These calculated values have been blurred a little, so none is exact

Crystal & System & Functional & Complex binding energy for Ba$_\text{Hf}^{2-}$ + Cu$_\text{i}^{+}$ → (Ba$_\text{Hf}$–Cu$_\text{i}$)$^{-}$ (positive if bound) [eV] \\
\hline
monoclinic HfO$_{2}$ & Ba–Cu complex (Ba$_\text{Hf}$–Cu$_\text{i}$) & approximate hybrid DFT (HSE06) & 1.17 \\